ML-HSEsol predicts that Cd$_3$Ga$_2$Se$_6$ [R3] has an estimated band gap of 1.9 eV.
ML-HSE predicts that Bi$_3$AuO$_6$ [P2/m] has an estimated band gap of 2.1 eV.
ML-PBE0 gives Ti$_8$GeSi$_7$O$_{32}$ [I-4] an estimated band gap of 5.4 eV.
ML-G0W0 with spin-orbit coupling predicts that ScAlN2 [Pna21] has an estimated band gap of 4.9 eV.
ML-HSE predicts that CaAs [I41md] has an estimated band gap of 0.1 eV.
ML-HSE gives Sr$_2$CeThP$_4$ [P2/m] an estimated band gap of 1.0 eV.
ML-HSE gives Sr2SnTe2Se2 [P21/m] an estimated band gap of 1.0 eV.
ML-HSE predicts that NaSbPSO6 [P2/c] has an estimated band gap of 4.5 eV.
ML-HSE predicts that Ba$_2$LaFeGe$_2$O$_9$ [C2/c] has an estimated band gap of 4.1 eV.
ML-HSEsol predicts that SrGaBS$_4$ [I222] has an estimated band gap of 3.6 eV.
ML-HSE predicts that Cd$_2$(O$_2$)F$_2$ [C2/c] has an estimated band gap of 3.1 eV.
ML-HSE gives Mg$_2$TlSi$_3$BiO$_{10}$ [P-1] an estimated band gap of 4.7 eV.
ML-HSE predicts that P$_4$Te$_3$ [R-3m] has an estimated band gap of 0.0 eV.
ML-HSE gives CaMgSi$_2$ [Pnma] an estimated band gap of 0.0 eV.
ML-HSE gives Al$_3$H$_7$S [P3m1] an estimated band gap of 4.8 eV.
ML-HSE gives PtHf$_5$Mo$_{12}$O$_{48}$ [P-3] an estimated band gap of 3.7 eV.
ML-HSE predicts that Sr$_4$NbIr$_3$O$_{12}$ [R-3m] has an estimated band gap of 0.7 eV.
ML-HSE gives CoRuNi$_6$ [C2/m] an estimated band gap of 0.0 eV.
ML-HSE predicts that NaAgSiS3 [P-43m] has an estimated band gap of 3.1 eV.
ML-HSEsol gives CsNpSe$_3$ [P6$_3$/mmc] an estimated band gap of 0.0 eV.
ML-HSE predicts that Ca$_4$In$_2$Te$_5$ [R-3m] has an estimated band gap of 0.9 eV.
ML-HSE predicts that KAlVOF$_7$ [C2] has an estimated band gap of 5.1 eV.
ML-HSE predicts that ordered Cs$_{0.25}$K$_{0.75}$H [I4/mmm] has an estimated band gap of 3.8 eV.
ML-HSE predicts that ZnGa$_{10}$Fe$_3$Ni [R3] has an estimated band gap of 0.0 eV.